# Surrogate-model predictions for materials that may not exist (not simulated directly)

- tetragonal LiAlIn₃Si₂O₁₂ in P4₂/mnm, tetragonal: ML-PBEsol+U (remark: without LO-TO splitting) highest zone-center phonon 958 cm-1
- Ba24Zr5WO36 in P-3: ML-DFT (r2SCAN) (remark: without LO-TO splitting) highest zone-center phonon 646 cm-1
- trigonal MgBeS₂ in P-3, trigonal: ML-r²SCANh (remark: without LO-TO splitting) highest zone-center phonon 603 cm-1
- orthorhombic YAuO₃ in Pbcm, orthorhombic: ML-DFT (r2SCAN) (remark: without LO-TO splitting) highest zone-center phonon 688 cm-1
- cubic Be₁₅MnS₁₆ in I-43m, cubic: ML-r²SCAN+rVV10 (remark: without LO-TO splitting) highest zone-center phonon 639 cm-1
- tetragonal Hg₃CdS₄ in I-42m, tetragonal: ML-r²SCAN+rVV10 (remark: without LO-TO splitting) highest zone-center phonon 285 cm-1
- Y2Al2SeS3 in P3m1: ML-r²SCAN+rVV10 (remark: without LO-TO splitting) highest zone-center phonon 426 cm-1
- monoclinic TmAl₄In₃Ag₈Te₁₂Se₄ in Cm, monoclinic: ML-r²SCAN+rVV10 (remark: without LO-TO splitting) highest zone-center phonon 352 cm-1
- Li2ScNb2O5 in P-1: ML-DFT (r2SCAN) (remark: without LO-TO splitting) highest zone-center phonon 656 cm-1
- monoclinic Y₂MgPtO₆ in P2₁/c, monoclinic: ML-DFT (r2SCAN) (remark: without LO-TO splitting) highest zone-center phonon 660 cm-1
- tetragonal Ti₂Ni₂GeSb in I-42d, tetragonal: ML-DFT (r2SCAN) (remark: without LO-TO splitting) highest zone-center phonon 277 cm-1
- Zr3Ge in P42/n: ML-DFT (r2SCAN) (remark: without LO-TO splitting) highest zone-center phonon 244 cm-1
- trigonal CsSb(PO₄)₂ in P-3, trigonal: ML-DFT (r2SCAN) (remark: without LO-TO splitting) highest zone-center phonon 1228 cm-1
- cubic Ca₄SiP₄ in P-43n, cubic: ML-r²SCAN+rVV10 (remark: without LO-TO splitting) highest zone-center phonon 448 cm-1
- monoclinic Ca₂Mg₂SiSnO₈ in C2/m, monoclinic: ML-DFT (r2SCAN) (remark: without LO-TO splitting) highest zone-center phonon 911 cm-1
- hexagonal Ga₂₂Sb₇Te₁₄Se₇S₂ in P6₃/mmc, hexagonal: ML-r²SCAN+rVV10 (remark: without LO-TO splitting) highest zone-center phonon 336 cm-1
- monoclinic RaLaMgNbN₄ in C2/m, monoclinic: ML-DFT (r2SCAN) (remark: without LO-TO splitting) highest zone-center phonon 813 cm-1
- Pb3TiO5 in P21/m: ML-DFT (r2SCAN) (remark: without LO-TO splitting) highest zone-center phonon 763 cm-1
- orthorhombic Na₂SnS₃ in Cmc2₁, orthorhombic: ML-DFT (r2SCAN) (remark: without LO-TO splitting) highest zone-center phonon 372 cm-1
- Li3ZnCd2Ga3S9 in P-1: ML-DFT (r2SCAN) (remark: without LO-TO splitting) highest zone-center phonon 405 cm-1
- cubic Li₆O(PaO₄)Br in F-43m, cubic: ML-DFT (r2SCAN) (remark: without LO-TO splitting) highest zone-center phonon 700 cm-1
- rhombohedral MnIn₂CO₆ in R3, rhombohedral: ML-r²SCAN+U (remark: without LO-TO splitting) highest zone-center phonon 1111 cm-1
- tetragonal Ba₈CuSn₇BSb₁₄S₄₅ in I-4, tetragonal: ML-r²SCANh (remark: without LO-TO splitting) highest zone-center phonon 498 cm-1
- S4H6CuO5 in Pmn21: ML-r²SCAN+rVV10 (remark: without LO-TO splitting) highest zone-center phonon 3562 cm-1
- orthorhombic BaFe₂Hg₂Te₇ in Pmmm, orthorhombic: ML-r²SCAN+rVV10 (remark: without LO-TO splitting) highest zone-center phonon 222 cm-1
- orthorhombic Ca₂IrO₄ in Pbca, orthorhombic: ML-DFT (r2SCAN) (remark: without LO-TO splitting) highest zone-center phonon 690 cm-1
- orthorhombic ZrGePbO₆ in Pna2₁, orthorhombic: ML-DFT (r2SCAN) (remark: without LO-TO splitting) highest zone-center phonon 750 cm-1
- tetragonal sodium yttrium fluoride (NaYF₄) in I4₁/a, tetragonal: ML-r²SCAN0 (remark: without LO-TO splitting) highest zone-center phonon 463 cm-1
- monoclinic Mg₂Sn₂SbP₃ in C2, monoclinic: ML-r²SCANh (remark: without LO-TO splitting) highest zone-center phonon 354 cm-1
- triclinic lithium uranyl phosphate (LiUO₂(PO₄)) in P-1, triclinic: ML-DFT (r2SCAN) (remark: without LO-TO splitting) highest zone-center phonon 1135 cm-1
- C5H7N11O6 in P-1: ML-r²SCANh (remark: without LO-TO splitting) highest zone-center phonon 3190 cm-1
- LuZn3Sb3 in P63/mmc: ML-hybrid DFT (HSE06) (remark: without LO-TO splitting) highest zone-center phonon 215 cm-1